Output of a DFT surrogate for real and hypothetical materials.

At the ML-r2SCAN, quasi-harmonic to first order level, Ti₁₆Ge₅N₁₂ (R3m) shows a mean linear thermal expansion coefficient at 300 K from r2SCAN of 8.1 ppm/°C.
According to ML-r²SCAN, a neutral sodium monovacancy in NaTaO₃ (sodium tantalum oxide) (P1̄) (Na-rich conditions) has a formation energy of 5.17 eV.
According to ML-r2SCAN+rVV10 with HSE06 band edges, a hexagonal CdBr₂(0001) [4H polytype]/rhombohedral NaHF₂(112̄0) stack, fit 2 has a band offset VBM(CdBr₂) − VBM(NaHF₂) of 1.80 eV.
At the ML-r²SCAN level, the Cs_Nd + Nd_Cs antisite pair in CsNdS₂ (P6₃/mmc) (charge: 0) shows an energy cost of swapping two nearby atoms of 3.02 eV.
According to ML-r2SCAN+rVV10, a-GaGeAsTe (atomic ratio Ga:Ge:As:Te = 7:7:4:82) (remark: a learned potential made the glass) has a modulus of elasticity in tension of 20.2 GPa.
At the ML-r²SCAN level, a neutral lutetium monovacancy in LuCu (Cmcm) (Lu-rich conditions) shows a formation energy of 2.64 eV.
According to ML-r²SCAN, a (100)-oriented YVSiGe₃ surface (P4̄2₁m) (from the bulk band edges) has a VBM depth below vacuum of 4.53 eV.
At the ML-r2SCAN+rVV10 level, a-Zn₃₇.₅Sr₇Mg₅.₅O₅₀ (remark: a learned potential made the glass) shows a formation energy per atom of -1.89 eV per atom.
At the ML-r²SCAN level, a (100)-oriented KNbSiO₅ surface (P2₁/c) (from the bulk band edges) shows a VBM depth below vacuum of 6.67 eV.
At the ML-r²SCAN level, La₃Cu₄Sb₄ (Cmmm) shows an incompressibility of 77 GPa.
According to ML-r²SCAN, CoFeNbB metallic glass (atomic ratio Co:Fe:Nb:B = 48:28:18:6) (remark: a learned potential made the glass; the modulus is about 15% above a fully relaxed glass's) has a modulus of elasticity in tension of 155 GPa.
According to an ML model of a learned potential, a-GeSiAsSe (atomic ratio Ge:Si:As:Se = 26:6:16:52) has a volumetric mass density of 4.20 g cm⁻³.